Compound & Space group & Method & V/N [Å^3/atom] \\
\hline
tetragonal CsMnP & P4/nmm & ML-r²SCAN+rVV10 & 26.7 \\
tetragonal GeNiRh$_{4}$Ga$_{2}$ & P4/mmm & ML-r2SCAN meta-GGA & 13.2 \\
orthorhombic MgN$_{2}$ & Cmce & ML-r2SCAN meta-GGA & 10.3 \\
orthorhombic Al$_{3}$Fe$_{4}$Co$_{3}$Si$_{9}$ & Cmmm & ML-r2SCAN meta-GGA & 12.1 \\
orthorhombic Pt$_{35}$PbS$_{36}$ & Pmm2 & ML-HSEsol & 18.0 \\
La2Co2In & C2/c & ML-r2SCAN meta-GGA & 22.6 \\
orthorhombic Ta$_{2}$Ti$_{9}$Co$_{6}$Re$_{4}$Mo$_{3}$ & Immm & ML-r2SCAN meta-GGA & 14.4 \\
triclinic Zn$_{2}$MoSiN$_{4}$ & P1 & ML-r2SCAN meta-GGA & 11.1 \\
hexagonal Y$_{5}$Sn$_{3}$P & P6$_{3}$/mcm & ML-r2SCAN meta-GGA & 26.6 \\
Sr6Mn5SnRhO18 & P4_2nm & ML-r²SCAN+U & 12.0 \\
Hf2Rh9Sn & P4/mmm & ML-r2SCAN meta-GGA & 15.1 \\
tetragonal Ta$_{3}$Mn$_{6}$Nb$_{9}$Zn$_{4}$Cu$_{2}$ & P4$_{2}$/n & ML-r2SCAN meta-GGA & 15.5 \\
orthorhombic K$_{2}$CdCl$_{3}$F & Immm & ML-r²SCAN+rVV10 & 25.2 \\
triclinic Cs$_{2}$Li$_{2}$Gd$_{6}$In$_{8}$Hg & P1 & ML-r²SCAN+rVV10 & 29.7 \\
triclinic Se$_{24}$H$_{18}$Cl$_{2}$N$_{4}$O$_{2}$ & P$\bar{1}$ & ML-r²SCAN+rVV10 & 18.5 \\
Sn2SeCl2 & Cmcm & ML-optB86b-vdW & 27.9 \\